Estimated by a model fitted to DFT

A phosphorus–copper defect pair (P_O–Cu_i) in α-aluminum(III) oxide (R-3c) was studied in ML-predicted HSE06 hybrid DFT, where its binding energy (positive if they attract) (Fermi level at the valence band's top) equals -3.48 eV.
Within ML-HSE06 hybrid DFT, a fluorine–sulfur defect pair (FC–SC) in 4H-carborundum is found to have a binding energy (positive if they attract) (F_C(+1) + S_C(+1) → F_C–S_C(+2)) of 0.89 eV.
Migration of the silicon interstitial in wurtzite zinc monoxide (P63mc) (q=+2) was studied in ML-HSE06 hybrid DFT, where its migration barrier equals 1.04 eV.
Within ML-predicted HSE06 hybrid DFT, an aluminum–scandium defect pair (AlN–ScAl) in wurtzite aluminium nitride (remark: shallow levels aren't counted) is found to have a transition level above valence band (+2/+1) of 2.77 eV.
Within ML-predicted HSE06 hybrid DFT, migration of the phosphorus interstitial in anatase titanium(IV) oxide (I41/amd) (q=-1) is found to have a migration barrier of 1.45 eV.
A nickel–nitrogen defect pair (Ni_Ga–N_i) in wurtzite gallium mononitride (P63mc) was studied in ML-estimated HSE06 hybrid DFT, where its binding energy (positive if they attract) (Ni_Ga(-1) + N_i(0) → Ni_Ga–N_i(-1)) equals 0.82 eV.
Within ML-predicted HSE06 hybrid DFT, Ga on B's site next to interstitial Li in BN (F-43m) is found to have a binding energy (positive if they attract) (Fermi level at mid-gap) of 0.27 eV.
Within estimated HSE06 hybrid DFT, C on Ge's site next to Y on Ge's site in α-quartz GeO2 (P3121) (remark: shallow levels aren't counted) is found to have a transition level above valence band (+1/0) of 1.28 eV.
Within ML-HSE06 hybrid DFT, a boron–tellurium defect pair (BMg–TeO) in cubic magnesium monoxide (Fm-3m) (remark: shallow levels aren't counted) is found to have a transition level above valence band (+5/+3) of 0.39 eV.
Within surrogate HSE06 hybrid DFT, Re on Si's site next to S on O's site in Si2N2O (Cmc21) (remark: shallow levels aren't counted) is found to have a transition level above valence band (+1/0) of 3.17 eV.
Within surrogate HSE06 hybrid DFT, an arsenic–magnesium defect pair (AsO–MgGa) in monoclinic indium gallium zinc oxide (P2/m) (alloy with ordered site occupancy) (remark: shallow levels aren't counted) is found to have a transition level above valence band (0/-1) of 2.3 eV.
An aluminum–nitrogen defect pair (Al_Hf–N_i) in baddeleyite-type hafnium(IV) oxide was studied in ML-HSE06 hybrid DFT (remark: shallow levels aren't counted), where its transition level above valence band (+2/+1) equals 1.72 eV.
Within ML-estimated HSE06 hybrid DFT, a germanium–vacancy defect pair (GeZr–VSi) in tetragonal zirconium(IV) silicate (I41/amd) (remark: shallow levels aren't counted) is found to have a transition level above valence band (+1/0) of 0.64 eV.
Within ML-HSE06 hybrid DFT, a cadmium–phosphorus defect pair (CdZr–PZr) in monoclinic zirconium(IV) oxide is found to have a binding energy (positive if they attract) (Fermi level at mid-gap) of 0.95 eV.
Within estimated HSE06 hybrid DFT, As on B's site next to Cl on As's site in cubic BAs (F-43m) (remark: shallow levels aren't counted) is found to have a transition level below conduction band (+2/+1) of 1.08 eV.
A palladium–oxygen defect pair (Pd_Si–O_i) in diamond cubic elemental silicon (Fd-3m) was studied in ML-estimated HSE06 hybrid DFT (remark: shallow levels aren't counted), where its transition level above valence band (+1/0) equals 0.14 eV.
F on O's site next to P on Si's site in HfSiO4 (I41/amd) was studied in surrogate HSE06 hybrid DFT (remark: shallow levels aren't counted), where its transition level below conduction band (0/-2) equals 1.18 eV.
Within ML-predicted HSE06 hybrid DFT, a chlorine–fluorine defect pair (ClTe–FTe) in zinc-blende cadmium(II) telluride (F-43m) (remark: shallow levels aren't counted) is found to have a transition level above valence band (+2/0) of 1.21 eV.
Within estimated HSE06 hybrid DFT, vanadium (V, which isn't a vacancy) on C's site next to interstitial Li in C (Fd-3m) (remark: shallow levels aren't counted) is found to have a transition level above valence band (+2/+1) of 1.05 eV.
Within ML-r2SCAN meta-GGA, V_Zr-mediated Cd_Zr diffusion in rock-salt zirconium(III) nitride (Fm-3m) is found to have a migration barrier of 3.43 eV.
Within ML-HSE06 hybrid DFT, a cadmium–zirconium defect pair (CdSr–ZrSr) in tetragonal strontium titanium trioxide (I4/mcm) is found to have a binding energy (positive if they attract) (between neutral defects) of -0.01 eV.
Within ML-estimated HSE06 hybrid DFT, a fluorine–sodium defect pair (F_O–Na_i) in beta-gallium sesquioxide (C2/m) is found to have a binding energy (positive if they attract) (Fermi level at mid-gap) of -0.38 eV.
Within surrogate HSE06 hybrid DFT, Co migration by the interstitial mechanism in LiTaO3 (R3c) (rhombohedral, charge +1) is found to have a migration barrier of 1.46 eV.
Within ML-estimated HSE06 hybrid DFT, As on In's site next to C on P's site in zinc-blende InP (F-43m) is found to have a binding energy (positive if they attract) (Fermi level at the conduction band's bottom) of 0.28 eV.